Estimates, from a fitted model

For each compound: ML-estimated lattice constant c [Å]; ML-estimated bulk modulus [GPa]; ML-estimated highest zone-centre phonon frequency [cm-1]
tetragonal Ba2Ca0.9Cu1.94Hg0.2O8Tl1.96 (I4/mmm) | 27.47 110 610
rhombohedral K6Ca8V5O35 (R32) | 9.68 49.5 930
P63/mmc RbNiI3 | 7.73 15.6 210
I41/amd Yb0.96Tb0.04PO4 | 6.17 147 1100
tetragonal FeGeAg2Se4 (I-42m) | 11.23 53 270
rhombohedral Sb0.06As0.94 (R-3m) | 17.77 44.3 250
tetragonal Er2SbS2 (I4/mmm) | 14.48 58 310
I4/mmm Ba2Mn2Te2OF2 | 22.17 50.1 370
P42/mmc BaMg2H8Fe | 8.49 46.9 1800
trigonal Rb4SiSb6 (P-3) | 9.03 15.8 380
tetragonal Pt4V2Y (I4/mmm) | 6.94 194 270
I41/a RbFe(CN)4 | 10.05 24.6 2100
rhombohedral Cd0.58Mg0.42CO3 (R-3c) | 17.57 103 1400
tetragonal Cs2CrF4 (I4/mmm) | 14.75 27.0 470
tetragonal Na0.4Ag3.6H8N4 (I-4) | 8.29 28.5 2700
tetragonal NdAl1.4Co0.6Si2 (I4/mmm) | 12.78 101 420
R-3c Ba4PtS6 | 12.39 49.2 340
P-62m Ta0.98Nb0.02N0.81O0.13 | 6.06 302 710
tetragonal Ca2Mn3P2O2 (I4/mmm) | 16.39 77 510
tetragonal FeGa2.86Al0.14 (P4_2/mnm) | 6.33 99 360
tetragonal LiTaAg2S4 (I-42m) | 9.04 21.3 460
rhombohedral LiPt2S3 (R-3m) | 10.15 73 400
hexagonal Ni3Au2Sn4 (P6_3/mmc) | 8.74 113 240
tetragonal TmSi2Pt5 (I4/mmm) | 7.92 204 400
rhombohedral LiCd0.1Co0.9O2 (R-3m) | 16.72 156 610
P-62m LaPtPb | 4.461 94 150
tetragonal Nd2CoC2 (P4_2/mnm) | 8.33 111 830
P63/mmc HoCoP | 8.45 127 360
rhombohedral CsIO2 (R-3m) | 14.50 21.3 710
tetragonal LaZn2H7 (P4_12_12) | 8.86 47.2 1700
hexagonal KSn6V4 (P-6m2) | 6.93 59 290
tetragonal Ca2GdCu3O6 (P4/mmm) | 9.93 100 640